Compound & Space group & System & Theory & Remark & Ionization energy [eV] \\
\hline
Zn3SiS5 & Pnma & (010) surface, from the bulk band edges & ML-HSE06 & - & 6.89 \\
orthorhombic K$_2$Na(SrO$_3$)(HSrO$_3$)·2H$_2$O (010) surface & Pnma & from the bulk band edges & ML-r2SCAN+rVV10 & - & 3.93 \\
orthorhombic SbAsO$_3$ (001) surface & Pnma & from the bulk band edges & ML-r2SCAN+rVV10 & - & 5.78 \\
K2TeS2 & Cmc21 & (100) surface, from the bulk band edges & ML-HSE06 & - & 5.26 \\
AgYTe2 & Pna21 & (110) surface, from the bulk band edges & ML-r2SCAN & - & 5.57 \\
tetragonal Sr$_4$GeSe$_2$ (102) surface & I-42d & from the bulk band edges & ML-HSE06 & - & 3.14 \\
BaAl2Sb2O7 & R32 & (0001) surface, from the bulk band edges & ML-HSE06 & - & 5.37 \\
tetragonal barium thioaluminate (BaAl$_2$S$_4$) & P4/nbm & (110) surface plane, from the bulk band edges & ML-HSE06 & - & 4.90 \\
triclinic Ba$_2$LaAg$_5$Se$_6$ (-111) surface & P1 & from the bulk band edges & ML-HSE06 & - & 5.09 \\
orthorhombic cadmium pyrovanadate (Cd$_2$V$_2$O$_7$) & Pmma & (011) surface plane, from the bulk band edges & ML-HSE06 & - & 8.28 \\
Ba2WO5 & C2 & (21-1) surface, from the bulk band edges & ML-HSE06 & - & 6.27 \\
tetragonal Ba$_4$Zr$_3$O$_{10}$ (116) surface & I4/mmm & from the bulk band edges & ML-r2SCAN & - & 4.51 \\
monoclinic LiCo$_3$P$_5$O$_{16}$ (001) surface & C2/m & from the bulk band edges & ML-HSE06 & - & 7.95 \\
triclinic BaNd$_2$CoGe$_3$Se$_9$ (12-1) surface & P-1 & from the bulk band edges & ML-r2SCAN & 4f levels left out & 5.29 \\
La2MgZnSe5 & Cmc21 & (100) surface, from the bulk band edges & ML-HSE06 & - & 5.34 \\
rhombohedral Ba$_2$La$_2$PdW$_2$O$_{12}$ (0001) surface & R-3 & from the bulk band edges & ML-r2SCAN & - & 4.01 \\
orthorhombic CoHPO$_3$·H$_2$O (103) surface & Pmn2$_1$ & from the bulk band edges & ML-r2SCAN+U & - & 6.67 \\
monoclinic cesium tetrachloroaurate (CsAuCl$_4$) & C2/c & (10-1) surface plane, from the bulk band edges & ML-HSE06 & - & 8.01 \\
monoclinic holmium orthovanadate (HoVO$_4$) & C2/c & (110) surface plane, from the bulk band edges & ML-r2SCAN & 4f levels left out & 6.15 \\
triclinic copper(II) hexafluorotitanate (CuTiF$_6$) & P-1 & (-221) surface plane, from the bulk band edges & ML-r2SCAN & - & 8.15 \\
ThHfO4 & P2/c & (001) surface, from the bulk band edges & ML-HSE06 & - & 8.00 \\
CaAl4O7 & C2/c & (110) surface, from the bulk band edges & ML-r2SCAN & - & 6.34 \\
orthorhombic Tl$_2$GeO$_5$ (011) surface & Pnnm & from the bulk band edges & ML-HSE06 & - & 7.94 \\
monoclinic NbS$_4$ (20-1) surface & C2/c & from the bulk band edges & ML-HSE06 & - & 5.11 \\